Surrogate-model predictions

{"compound": "monoclinic CuAl (11-2)/hexagonal Tm (0001) interface", "method": "ML-r2SCAN+rVV10", "work of separation [J/m²]": 3.1}
{"compound": "orthorhombic ScGe (001)/trigonal La2O2S (0001) interface", "method": "ML-r2SCAN+rVV10", "remark": "this method failed a lab check: work of separation", "work of separation [J/m²]": 1.31}